Values estimated by a neural network for real and hypothetical materials.

Crystal	Method	Remark	Work of separation per unit area [J/m2]
SnO$_{2}$(110) grown on Ca$_{2}$Si(011), fit 3	ML-r²SCAN+rVV10	this method failed a lab check	2.44
TbAs(100) grown on InP(110)	ML-r²SCAN+rVV10	this method failed a lab check	0.72